Learned estimates of DFT results for possibly hypothetical materials:

We ran ML-r²SCAN+rVV10 on Co(0001)/C-ended tungsten carbide-structured MoC(0001) (remark: this method failed a lab check) and found that its work of separation is 5.95 J/m².

We ran ML-r²SCAN+rVV10 on Rh(001)/tugarinovite-structured WO$_{2}$(100) (remark: this method failed a lab check) and found that its work of separation is 2.54 J/m².

We ran ML-r²SCAN+rVV10 on CuAu(101)/Li-ended γ-LiAlO2-structured LiAlO$_{2}$(101) (remark: this method failed a lab check) and found that its work of separation is 0.64 J/m².

When Mg(0001) on VC(001) (rock salt structure) is calculated with ML-r²SCAN+rVV10 (remark: this method failed a lab check), the work of separation is 1.71 J/m².

When Os(0001)/rhenium diboride-structured ReB$_{2}$(10$\bar{1}$0) is calculated with ML-r²SCAN+rVV10 (remark: this method failed a lab check), the work of separation is 5.36 J/m².

When NiAl(110) on TaSi2(0001) (C40 structure) is calculated with ML-r²SCAN+rVV10 (remark: this method failed a lab check), the work of separation is 3.73 J/m².

We ran ML-r²SCAN+rVV10 on Cu$_{3}$Au(111)/anti-rutile-structured Ti$_{2}$N(111) (remark: this method failed a lab check) and found that its work of separation is 2.71 J/m².

We ran ML-r²SCAN+rVV10 on Ru(0001) on NaTaO3(010) (orthorhombic perovskite structure) (remark: this method failed a lab check) and found that its work of separation is 0.74 J/m².

We ran ML-r²SCAN+rVV10 on Sn(100)/rock salt-structured NaF(001) (remark: this method failed a lab check) and found that its work of separation is 0.25 J/m².

When Cd(0001)/rock salt-structured KCl(001) is calculated with ML-r²SCAN+rVV10 (remark: this method failed a lab check), the work of separation is 0.27 J/m².

We ran ML-r²SCAN+rVV10 on CuZn(110) on TiC(110) (rock salt structure) (remark: this method failed a lab check) and found that its work of separation is 3.46 J/m².

We ran ML-r²SCAN+rVV10 on Al3Sc(111) on MgWO4(−111) (wolframite structure) (remark: this method failed a lab check) and found that its work of separation is 1.15 J/m².

When Bi(0001)/calcite-structured CaCO$_{3}$(10$\bar{1}$4) is calculated with ML-r²SCAN+rVV10 (remark: this method failed a lab check), the work of separation is 0.26 J/m².

When Au(001)/CrB-structured VB(101) is calculated with ML-r²SCAN+rVV10 (remark: this method failed a lab check), the work of separation is 2.95 J/m².

We ran ML-r²SCAN+rVV10 on Pd(001)/C-ended antiperovskite-structured Ti$_{3}$AlC(001) (remark: this method failed a lab check) and found that its work of separation is 4.55 J/m².

We ran ML-r²SCAN+rVV10 on Zn(0001)/calcite-structured CaCO$_{3}$(10$\bar{1}$4) (remark: this method failed a lab check) and found that its work of separation is 0.44 J/m².

When Ir(111)/CuAl2-structured Ta$_{2}$Si(101) is calculated with ML-r²SCAN+rVV10 (remark: this method failed a lab check), the work of separation is 5.41 J/m².

When Ru(0001) on OsO2(110) (rutile structure) is calculated with ML-r²SCAN+rVV10 (remark: this method failed a lab check), the work of separation is 2.76 J/m².

When Os(0001) on TaSi2(11−21) (C40 structure) is calculated with ML-r²SCAN+rVV10 (remark: this method failed a lab check), the work of separation is 4.90 J/m².

When Zn(0001)/Mg-ended aluminium diboride-structured MgB$_{2}$(0001) is calculated with ML-r²SCAN+rVV10 (remark: this method failed a lab check), the work of separation is 1.74 J/m².

When Ga(010)/tugarinovite-structured MoO$_{2}$(010) is calculated with ML-r²SCAN+rVV10 (remark: this method failed a lab check), the work of separation is 1.23 J/m².

When Ir(001) on BaO(110) (rock salt structure) is calculated with ML-r²SCAN+rVV10 (remark: this method failed a lab check), the work of separation is 1.81 J/m².

When Sb(0001) on SrF2(110) (fluorite structure) is calculated with ML-r²SCAN+rVV10 (remark: this method failed a lab check), the work of separation is 0.23 J/m².

We ran ML-r²SCAN+rVV10 on CuPd(110)/Si-ended 312 MAX-structured Ti$_{3}$SiC$_{2}$(0001) (remark: this method failed a lab check) and found that its work of separation is 3.86 J/m².

When Bi(0001)/TiSi-ended Mn5Si3-structured Ti$_{5}$Si$_{3}$(10$\bar{1}$1) is calculated with ML-r²SCAN+rVV10 (remark: this method failed a lab check), the work of separation is 1.47 J/m².

When Au(001) on Ta3N5(011) (pseudobrookite structure) is calculated with ML-r²SCAN+rVV10 (remark: this method failed a lab check), the work of separation is 1.12 J/m².

We ran ML-r²SCAN+rVV10 on Pb(111) on KTaO3(110) (cubic perovskite structure) (remark: this method failed a lab check) and found that its work of separation is 0.39 J/m².

We ran ML-r²SCAN+rVV10 on Rh(111)/calcium hexaboride-structured LaB$_{6}$(111) (remark: this method failed a lab check) and found that its work of separation is 3.30 J/m².

When Re(0001)/fluorite-structured SrF$_{2}$(111) is calculated with ML-r²SCAN+rVV10 (remark: this method failed a lab check), the work of separation is 0.55 J/m².

We ran ML-r²SCAN+rVV10 on CuPd(110)/TaN(10$\bar{1}$0) (tungsten carbide type) (remark: this method failed a lab check) and found that its work of separation is 2.29 J/m².

We ran ML-r²SCAN+rVV10 on CuZn(110)/SiC(10$\bar{1}$0) (4H type) (remark: this method failed a lab check) and found that its work of separation is 2.66 J/m².

When Tl(0001) on YOF(0001) (rhombohedral oxyfluoride structure) is calculated with ML-r²SCAN+rVV10 (remark: this method failed a lab check), the work of separation is 0.32 J/m².